# A fitted model's guesses (not calculations)

With ML-r2SCAN+D4, we obtain for an AlGeSe(112̄0) slab [P3m1, No. 156] a surface energy σ of 0.91 J/m2.